Estimated by a model fitted to DFT

compound	symmetry	system	method	E$_b$ (Fermi level in the middle of the gap, > 0 is attractive) [eV]
3C-SiC	F$\bar{4}$3m, #216	lithium interstitial neighboring silicon-site germanium (Li$_\text{i}$–Ge$_\text{Si}$)	estimated HSE06	0.07